UO2(SO4) [C2/m], (401) facet, from the bulk band edges by ML-r²SCAN -> VBM depth below vacuum 8.68 eV
NaBTe2 [I4mm], (001) facet, from the bulk band edges by ML-HSE06 -> VBM depth below vacuum 4.76 eV
PoZrO3 [Amm2], (001) surface, from the bulk band edges by ML-HSE06 -> VBM depth below vacuum 5.00 eV
ordered Cd0.25Zn0.75CN2 [I-4], (110) facet, from the bulk band edges by ML-HSE06 -> VBM depth below vacuum 7.49 eV
TiGe2O6 [P42/mnm], (110) surface, from the bulk band edges by ML-r²SCAN -> VBM depth below vacuum 8.06 eV
Ba2YInTe5 [Cmc21], (100) surface, from the bulk band edges by ML-HSE06 -> VBM depth below vacuum 4.95 eV
Ca2GeS4 [Pnma], (110) facet, from the bulk band edges by ML-HSE06 -> VBM depth below vacuum 7.31 eV
Sc7As9Se9S [Pnma], (101) surface, from the bulk band edges by ML-r²SCAN -> VBM depth below vacuum 4.95 eV
C16H22O2 [P-1], (001) facet, from the bulk band edges by ML-HSE06 -> VBM depth below vacuum 5.26 eV
calcium magnesium silicide (CaMgSi) [Pnma], (001) facet, from the bulk band edges by ML-HSE06 -> VBM depth below vacuum 2.44 eV
Bi6NiO8(SO4)2 [C2], (100) surface, from the bulk band edges by ML-r²SCAN -> VBM depth below vacuum 5.88 eV
ordered ZnSi0.5Ge0.5B2As4 [Pca21], (110) facet, from the bulk band edges by ML-HSE06 -> VBM depth below vacuum 5.03 eV
Y2TeSe2 [R-3m], (01-18) facet, from the bulk band edges by ML-HSE06 -> VBM depth below vacuum 5.62 eV
indium tantalum oxide (InTaO4) [P2/c], (001) facet, from the bulk band edges by ML-HSE06 -> VBM depth below vacuum 8.25 eV
Sr4V4Zn2P2O27 [I41md], (110) facet, from the bulk band edges by ML-HSE06 -> VBM depth below vacuum 7.63 eV
barium rhodium tantalum oxide (Ba4RhTaO8) [Cmmm], (010) facet, from the bulk band edges by ML-HSE06 -> VBM depth below vacuum 3.13 eV